Rough figures, taken from calculations and perturbed at random.

In the case of B in place of Ge or Si at the interface of Ge on Si(110) (1.59×10¹⁴ per cm²), the E_rel (substitutional, Ge atomic layer 2, main interface site = 0) from approximate HSE06 hybrid DFT is about 0.0 eV.
Result for crystalline W3Ta deposited on HfO2 (remark: a learned potential made the glass), approximate r2SCAN meta-GGA level, unrelaxed W_sep: about 3.4 J/m².
Result for a (10-11) grain boundary in Ru with C in hole 3, approximate r2SCAN (Ansatz, on a learned potential's structure, mesh ang: 32) level, segregation energy normalized by the number of defects: -0.6 eV.
For monolayer GeBi2Te4 stacked on monolayer PtSe2, approximate r2SCAN+rVV10 with HSE06 band edges gives the conduction band offset of GeBi2Te4 with respect to PtSe2 as about -0.59 eV.
Note that the approximate HSE06 hybrid DFT binding energy of the complex (neutral pair from neutral constituents, positive if bound) for the Na–Zr complex (Na_i–Zr_Si) in low quartz (SiO2) is about 1.03 eV.
In the case of the B impurity occupying Si site 10 in the amorphous Ti0.50Si0.50 contact film on Si (sample 17, neighbouring atoms: 6 Ti and 1 Si), the bulk-to-site segregation energy from approximate r2SCAN (Ansatz, on VASP's structure, k points: 4) is about -0.50 eV.
The approximate r2SCAN+rVV10 result for the unrelaxed work of adhesion of 1L ZrS2 contacted by Bi(0001) is about 0.23 J/m².
